Rough figures, taken from calculations and perturbed at random

At the approximate r2SCAN level, Cr migration by the interstitial mechanism in ZnSe [F-43m] (zinc-blende, charge +2, unpaired electrons: 4) shows a migration barrier (in all three dimensions) of 1.04 eV.

At the approximate HSE06 level, Ge on Si's site next to interstitial Fe in diamond cubic Si [Fd-3m] shows a transition level above valence band (+1/0) of 0.64 eV.

At the approximate HSE06 level, Sc on Hf's site next to interstitial F in monoclinic HfO2 [P21/c] (remark: Sc_Hf–F_i(0) can rearrange into a lower defect; the host may rearrange around Sc_Hf–F_i(0); Sc_Hf–F_i can rearrange into a lower defect; the host may rearrange around F_i(0); F_i can rearrange into a lower defect) shows a binding energy (positive if they attract) (Sc_Hf(0) + F_i(0) → Sc_Hf–F_i(0)) of 0.55 eV.

At the approximate r2SCAN level, potassium hopping between interstitial positions in ZnTe (zinc telluride) (+1 charge state) (remark: The lowest form's or the saddle's largest moves, in the smaller cell and then in HSE06, add up to over 0.8 Å, so HSE06's value is less sure) shows a migration barrier (in all three dimensions) of 0.92 eV.

At the approximate HSE06 level, the V_Si–V_O pair in zircon (ZrSiO₄) (remark: v_O–v_Si can rearrange into a lower defect; v_Si(0) can rearrange into a lower defect; the host may rearrange around v_Si(0); v_Si can rearrange into a lower defect) shows a binding energy (positive if they attract) (between neutral defects) of 6.11 eV.

According to approximate HSE06, the Nb_Ti–Al_Ti pair in rutile (TiO₂) (remark: sensitive to the host's soft mode) has a transition level above valence band (+1/0) of 0.59 eV.

According to approximate HSE06, sulfur hopping between interstitial positions in AlAs (aluminum arsenide) (neutral) has a migration barrier (in all three dimensions) of 0.94 eV.

At the approximate HSE06 level, the Hᵢ–Fᵢ pair in c-In₂O₃ (remark: F_i can rearrange into a lower defect) shows a binding energy (positive if they attract) (Fermi level at mid-gap) of 0.99 eV.